Properties predicted by machine learning for real and hypothetical materials (not simulated directly):

When RbPdCoF6 (F-43m) is calculated with ML-r2SCAN+U, the electronic permittivity is 2.96. We ran ML-HSE06+SOC on the GaAs₀.₁₈₇₅P₀.₈₁₂₅/AlAs₀.₃₇₅P₀.₆₂₅ heterojunction, coherently strained to (110)-oriented Al₀.₂₅Ga₀.₇₅P (remark: this method failed a lab check) and found that its hole barrier from the first layer into the second is 0.41 eV. When Al₈As₁₆Tl₇Zn (P1, #1) is calculated with ML-HSEsol, the predicted band gap is 0.00 eV. We ran ML-r2SCAN meta-GGA on BaCaGa₅Pd₈Sr (I4/mmm, #139) and found that its energy of formation is -0.73 eV per atom.